In place of calculations or measurements, all entries below give a machine-learned model's estimate of what the named method would yield. Some random noise has been added.

Result for a single Si atom replacing F immediately neighbouring one Cl atom in place of a host F atom in CaF2, ML-estimated HSE06 level, pair binding strength (energy by which the neutral pair lies below its separate neutral constituents): about -0.18 eV.
The ML-estimated HSE06 value of the binding energy (drop in energy from two distant neutral defects to one neutral pair) for the first-neighbour pair formed by interstitial vanadium and one W atom in an interstitial position in germanium is 1.7 eV.
The short answer is that the ML-estimated r2SCAN+rVV10 interfacial work of separation for Au(001) on VN(110) (rock salt structure) with 1/3 ML of N between them (remark: this method has passed no lab check, and failed one on pairs that react) is about 1.7 J/m2.
If ML-estimated HSE06 is used for the 1NN complex of a single Re atom replacing Sn with the Si-on-O substitution in rutile SnO2, the resulting binding energy (neutral pair relative to its separate neutral parts, positive if bound) is -0.2 eV.
For the Zr interstitial where Nb3Ge meets SiGe(110) (remark: an idealized interface), the interface segregation energy (referenced to the dopant inside the semiconductor, negative if the best interface site attracts it) expected from ML-estimated r2SCAN is -2.81 eV.
Within the ML-estimated HSE06 approximation, the pair binding energy (neutral charge states, negative if unbound) for N at an interstitial site adjacent to an extra Pt atom between lattice sites in zinc-blende BAs takes the value about 3.2 eV.
When the TiN(001)/HfO2(111) (baddeleyite structure) stack with a sheet density of 7.2e14 C atoms per cm² between the layers (remark: not checked against measurements) is treated with ML-estimated r2SCAN, the relaxed separation work (lower of the values for leaving the impurity on the film or on the substrate) is about 0.7 J/m2.
Q: What is the ML-estimated r2SCAN bulk-to-interface transfer energy (dopant energy at the best interface site minus that in the semiconductor) for an interstitial Ta atom at the Si(111) face beneath a layer of Ti3Ga (remark: an idealized interface)? A: -3.4 eV.
For the segregation energy (energy change on moving the dopant from inside the semiconductor to its most stable interface site) of an interface between amorphous Ba0.8La0.2O1.1 and Si(001) containing one Zn atom in an interstitial position (remark: an idealized interface; a learned potential made the glass), ML-estimated r2SCAN yields -1.0 eV.
Result for a single As atom replacing Si where Ta2AlC meets Si(001) (remark: an idealized interface), ML-estimated r2SCAN level, segregation energy (negative when the best interface site is more stable than a site inside the semiconductor): about -0.6 eV.
Our ML-estimated r2SCAN estimate of the segregation energy (final minus initial energy as the dopant leaves the semiconductor interior for the best interface site) for Zn at a site normally held by Si sitting between the CoSi2 film and the Si(111) surface (remark: an idealized interface) is about -1.4 eV.
